Neural-network predictions for possibly hypothetical materials (not calculations)

[ML-r2SCAN+rVV10 with HSE06 band edges] P21/c BaO2H2(10-1) on Pnma NaMgF3(001): VBO (BaO₂H₂ − NaMgF₃) = 2.89 eV
[ML-DFT-r2SCAN] melt-quenched amorphous Ga₀.₅₆Sr₀.₃₅La₀.₀₉O₁.₁₁₈N₀.₁₃₈ (remark: a learned potential made the glass): predicted band gap (tail states included) = 2.89 eV
[ML-r2SCAN+rVV10] melt-quenched amorphous 40.8Nb₂O₅-40SiO₂-10.4Al₂O₃-8.8Ta₂O₅ (mol%) (remark: a learned potential made the glass): modulus of elasticity = 68 GPa
[ML-DFT-r2SCAN] melt-quenched amorphous 37.9La₂O₃-53.8WO₃-8.3SiO₂ (mol%) (remark: a learned potential made the glass): dielectric constant κ (static) = 16.5
[ML-DFT-r2SCAN] monoclinic ScZr₃Mo₈ in #12: E_form = -0.07 eV atom⁻¹
[ML-r2SCAN+rVV10] LiInSeS in C2/m, at 300 K: κ_L (isotopically pure) = 4.6 W/(m·K)
[ML-r2SCAN+rVV10] monoclinic SnGa₃Al₄Se₈ in #10: shear modulus = 16.2 GPa
[ML-DFT-r2SCAN] monoclinic Na₂Tl₅Ag₃Mg₂Hg₂S₁₄ in #12, (101) surface plane: ionization potential = 5.23 eV
[ML-r2SCAN+rVV10] La4Hf4Te3SO10 in I4/mmm: electron effective mass m* = 0.65 m_e
[ML-r2SCAN+rVV10 with HSE06 band edges] C2/c SrAl4O7(001) on F-43m AlP(100): VBO (SrAl₄O₇ − AlP) = -2.37 eV
[ML-DFT-HSE06] monoclinic Mg₄Te₃S in #13: electronic dielectric constant = 6.97
[ML-DFT-r2SCAN] tetragonal CdZn₃Se₄ in #115: static k value = 9.7
[ML-DFT-r2SCAN] Re7V9 in I4/mmm: shear modulus = 133 GPa
[ML-r2SCAN with HSE06's shift] melt-quenched amorphous 50ZnO-27SnO₂-14SiO₂-9WO₃ (mol%) (remark: a learned potential made the glass; this method failed a lab check): predicted Tauc band gap = 3.32 eV
[ML-r2SCAN+rVV10] melt-quenched amorphous 65.8Al₂O₃·29.1SiO₂·5.1Ta₂O₅ (remark: a learned potential made the glass): energy of formation = -3.15 eV atom⁻¹
[ML-HSE06+SOC] gallium arsenide/gallium phosphide interface, (110) orientation, at the in-plane lattice constant of InP (remark: this method failed a lab check): VBO (GaAs − GaP) = 0.25 eV